Q: What does ML-r2SCAN+rVV10 with HSE06 band edges give for orthorhombic CuTe(001) on a monoclinic As2Te3(001) substrate (remark: this method failed a lab check)?
A: The n-type Schottky barrier is 0.50 eV.

Task: estimate the ML-r2SCAN+rVV10 with HSE06 band edges result for tetragonal Cu2CdSnS4(103) deposited on trigonal SiO2(10-10).
Answer: valence band offset ΔE_v (positive if lower in the substrate) 3.67 eV

Task: estimate the ML-r2SCAN meta-GGA result for the (011) facet of orthorhombic Sc6FeMo7Ru8Rh6 in Immm.
Answer: surface energy γ 2.42 J m⁻²

Task: estimate the ML-r2SCAN+rVV10 result for Sr4Sb2Te in I-42d (remark: without LO-TO splitting).
Answer: highest phonon wavenumber at q = 0 (without LO–TO splitting) 152 cm^-1

Task: estimate the ML-r2SCAN+U result for the (001) facet of monoclinic MgMnGe2O6 in P21/c.
Answer: surface energy γ 1.13 J m⁻²

Task: estimate the ML-r2SCAN meta-GGA result for Y/Sb site exchange in tetragonal Y10C3Sb4 in I4/mmm (charge: 0).
Answer: close anti-site pair energy 3.69 eV

Q: What does ML-r2SCAN+rVV10 give for Ba2GeSbSe5 in Pmmm?
A: The formation energy is -1.21 eV atom⁻¹.

Task: estimate the ML-HSE06 hybrid DFT result for Sb-site Sn in monoclinic SbPO4 in P21/m (remark: further charges may be stable).
Answer: (0/-) level relative to the valence band maximum 1.96 eV

Q: What does ML-r2SCAN meta-GGA give for orthorhombic Ca2Au3Sn in Pmm2?
A: The free-carrier plasma frequency is 4.94 eV.

Task: estimate the ML-r2SCAN meta-GGA result for amorphous Ge11Si59Se30 (at.%) (remark: a learned potential made the glass).
Answer: static dielectric constant 11.8

Q: What does ML-r2SCAN+rVV10 give for trigonal Hf2Se3S in P-3m1?
A: The effective hole mass is 0.50 m_e.

Task: estimate the ML-r2SCAN+U result for rhombohedral CuZn2MnBaO5 in R3m.
Answer: formation energy -1.84 eV atom⁻¹